Calculated results with some random noise added

| Formula | Space group | Case | Functional | Migration enthalpy (within the (1 0 0) plane) [eV] |
|---|---|---|---|---|
| HfO2 | P21/c | Fe_i [0], monoclinic, unpaired electrons: 2 | approximate r2SCAN | 1.8 |